# Approximate values from a learned model for known or invented materials

When Pt4In5Al (space group P-1) is calculated with ML-r²SCAN, the density is 11.5 g/cm^3.
We ran ML-r²SCAN on Sc5Cr4Ga (space group P4/mmm) and found that its density is 4.43 g/cm^3.
When Ni5Se4Sn2 (space group I4/mmm) is calculated with ML-r²SCAN, the density is 7.29 g/cm^3.
We ran ML-r²SCAN on CoCuSi4 (space group R-3m) and found that its density is 4.81 g/cm^3.